Values estimated by a neural network for known or invented materials (not calculations):

1. rhombohedral Ta4Cr2Ga (#166): ML-DFT-r2SCAN unscreened Drude ħω_p 3.0 eV
2. orthorhombic Nb2Co2Al (#65): ML-DFT-r2SCAN T_CW 81 K
3. tetragonal SrTe3O8 (#84): ML-r²SCAN+U shifted to the HSE06 gap long-wavelength refractive index 2.1
4. orthorhombic La5Ru2Sb2 (#64): ML-r²SCAN+rVV10 L* 75
5. Sr3MnGaPdRh5 (P1): ML-DFT-r2SCAN bulk resistivity times mean free path along the axis where the product is largest 41 ×10⁻¹⁶ Ω m²
6. triclinic AgGaClBr3 (#1): ML-r²SCAN+rVV10 cohesive energy E_c including the spin-orbit interaction 2.8 eV/atom
7. monoclinic Li2Ca3P6 (#6): ML-DFT-HSE06 linear birefringence 0.31
8. NbHS2 (R3m): ML-r²SCAN+rVV10 shifted to the HSE06 gap Abbe number V_d 8
9. monoclinic TiZn2Al5 (#12): ML-DFT-r2SCAN optical reflectivity R at 650 nm 64 %
10. monoclinic Y6Nb12Sn5RuRh (#6): ML-DFT-r2SCAN elastic modulus (E) 120 GPa
11. tetragonal Ag5Bi3 (#140): ML-r²SCAN+rVV10 stiffness matrix element C33 94 GPa
12. monoclinic Y6SiS5 (#12): ML-DFT-r2SCAN optical reflectivity R at 633 nm 25 %
13. La4GdAl2Ni4Au3 (R3m): ML-DFT-r2SCAN transport spin polarization P_t -8 %
14. Ni3FeO4 (C2/m): ML-r²SCAN+U mean-field critical temperature 380 K
15. Sr2Ta4AlSiGe12 (P-6m2): ML-DFT-r2SCAN lowest bulk plasmon energy 17 eV
16. orthorhombic Zr3RuOs2B3 (#51): ML-DFT-r2SCAN net magnetization 0.00 Bohr magnetons per atom